Estimates, from a fitted model

For each compound: ML-estimated static dielectric constant; ML-estimated bulk modulus B [GPa]; ML-estimated enthalpy of formation ΔH_f [eV/atom]
Ti2Sc2O7 = 52 195 -3.56
CdYClO2 = 12.3 84 -2.65
BaB2NiO5 = 8.6 75 -2.55
InV3Sm6Ba6S24 = 15.2 49.1 -1.93
EuSnTaO6 = 20.7 163 -2.94
Ni2Na2O3 (#14) = 9.3 84 -1.46
Yb2Ce2Ge2N2O7 = 16.2 130 -2.74
DyNdO3 = 22.5 151 -3.81
Be0.42Mg0.58O (#225) = 9.6 176 -3.10
NbS2F = 26.5 29.9 -1.69
V2Pb4O8.73Br0.27 = 31.4 41.8 -1.83
Mo6Ag8ZrO24 = 13.0 62 -1.59
ZrLaO4 = 24.0 162 -3.79
Pr0.4Ce1.6TeSiO4 = 15.4 102 -3.25
NbGdSr2O6 = 31.6 140 -3.37
RuGdSbO6 = 16.0 149 -2.17